Surrogate-model predictions

| Compound | Space group | Case | Theory | Remark | Result |
|---|---|---|---|---|---|
| diamond cubic Si | - | O on the Si sublattice adjacent to interstitial C | surrogate HSE06 | - | charge-neutral pair binding energy 3.1 eV |
| β-Si3N4 | - | V_N vacancy next to an extra, interstitial Fe atom | surrogate HSE06 | - | complex binding energy for total charge -3 2.82 eV |
| MgO | Fm-3m | Cl substituting for O paired with a Na atom occupying a Mg site | ML-HSE06 | shallow levels aren't counted | (+1/0) level measured from the valence band maximum 0.07 eV |
| 4H-SiC | - | Ag occupying one C site directly beside one Si atom in place of a host C atom | estimated HSE06 | shallow levels aren't counted | transition level above valence band (0/-1) 1.53 eV |
| HfO2 | Pca21 | Be in place of one Hf atom next to substitutional Lu on the Hf sublattice | surrogate HSE06 | shallow levels aren't counted | transition level above valence band (+1/0) 0.76 eV |
| zinc-blende GaAs | F-43m | Re on Ga's site next to interstitial N | estimated HSE06 | shallow levels aren't counted | position of the 0/-1 level above the VBM 0.88 eV |
| wurtzite GaN | P63mc | C on N's site next to Nb on Ga's site | ML-estimated HSE06 | shallow levels aren't counted | ε(+1/0) referenced to the valence band edge 2.8 eV |
| Cu2O | Pn-3m | Ti_Cu-W_Cu complex | surrogate HSE06 | shallow levels aren't counted | ε(+2/+1) − E_V 0.95 eV |